These calculated values have been blurred a little, so none is exact.

The pair binding energy (energy released on pairing) for neutral pair from neutral constituents that approximate HSE06 assigns to Y on Hf's site next to a vacancy of O in monoclinic HfO2 (P21/c) is about 4.84 eV.
When thallium occupying Ge or Si lattice sites at the interface of Si₀.₇₅Ge₀.₂₅ on (001)-oriented silicon (1.69×10¹⁴ atoms/cm²) (remark: the alloy is an ordered stand-in) is treated with approximate r2SCAN, the E(solute at interface) − E(solute in bulk Si₀.₇₅Ge₀.₂₅) is 0.15 eV.
If approximate r2SCAN+rVV10 with HSE06 band edges is used for cubic AlAs(110)/orthorhombic La₂TiO₅(001), the resulting conduction band discontinuity ΔEc (positive if higher in the film) is about 0.1 eV.
Note on migration of the Ti_Nb–V_Nb pair in bcc Nb: Eb(sol–vac) (attraction positive) with approximate r2SCAN is about 0.2 eV.
What does approximate r2SCAN give for the (0 0 1) in-plane migration barrier of iron diffusing interstitially in bulk 2H-MoS₂ (1+ charge state, unpaired electrons: 3)? 0.71 eV.
Note that the approximate r2SCAN metastable trap level Et − Ev (3−/2−) for Mg on Ti's site next to Mg on Ti's site in rutile TiO2 (P42/mnm) (remark: sensitive to the host's soft mode) is -0.5 eV.
For a substitutional nitrogen impurity at the oxygen site (NO) in α-Al₂O₃ (#167) (remark: N_O(+4) may not be converged), we find the approximate HSE06 trap level Et − Ev (3+/4+) to be about 0.0 eV.
The predicted E(solute at interface) − E(solute in bulk GaN) for Mg substituting for Ga or In at the In₀.₂₅Ga₀.₇₅N/GaN(0001) interface (2.85×10¹⁴ atoms/cm²), using approximate r2SCAN, is about -0.13 eV.
For the conduction band discontinuity ΔEc (positive if higher in the top layer) for monolayer SnS stacked on monolayer In2Se3-oct (remark: unreliable, as it has next to no gap), the approximate r2SCAN+rVV10 with HSE06 band edges value is about 2.00 eV.
For the EF − Ev at the interface of rhombohedral PdCoO₂(011̄2)/orthorhombic Li₂PdO₂(001) (remark: this method failed a lab check: a barrier's change between two metals on one substrate), approximate r2SCAN+rVV10 with HSE06 band edges yields about 1.73 eV.
The approximate r2SCAN prediction for the energy barrier for three-dimensional migration of O migration by the interstitial mechanism in ZnTe (F-43m, zinc-blende, charge 0) is 0.93 eV.
Within the approximate HSE06+SOC approximation, the conduction band discontinuity ΔEc (positive if higher in the second layer) for In0.1875Al0.8125As0.8125P0.1875/GaAs on GaAs(001) takes the value -0.08 eV.
Based on approximate r2SCAN with hybrid band edges, the conduction band discontinuity (insulator minus the semiconductor) for an a-HfO₂/3C-SiC gate stack (remark: a learned potential made the glass; this method failed its lab check) is estimated at about 2.4 eV.
The approximate r2SCAN+rVV10 with HSE06 band edges functional places the EF − Ev at the interface for γ′-Cu₃Al(001)/orthorhombic perovskite NaMgF₃(010) (remark: this method failed a lab check: a barrier's change between two metals on one substrate) at about 6.97 eV.
